1. GaPd6Pt8 [R-3, rhombohedral]: ML-r²SCAN elastic anisotropy index Aᵁ 0.67
2. U3RuSn7 [C2221, orthorhombic]: ML-r²SCAN bulk modulus B 76 GPa
3. BaCa2VF8 [P2/m, monoclinic]: ML-r2SCAN+U single-crystal elastic constant C11 115 GPa
4. NiHfO3 [R-3]: ML-r2SCAN+rVV10 net spin moment 0.001 μ_B/atom
5. Cmcm CaTi2O4(001)/I41/a BaWO4(001) Schottky contact: ML-r2SCAN+rVV10 with HSE06 band edges (remark: this method failed a lab check) p-type Schottky barrier 5.35 eV
6. Bi2BeO4 [P4/m, tetragonal]: ML-r2SCAN shifted to the HSE06 gap estimated absorption onset relative to the band gap 0.369 eV
7. Rh6In2N [Fm-3m, cubic]: ML-r²SCAN bulk modulus B 222 GPa
8. Eu2Cr2O7 [Pmma, orthorhombic]: ML-r2SCAN+U volume per atom 11.7 A^3/atom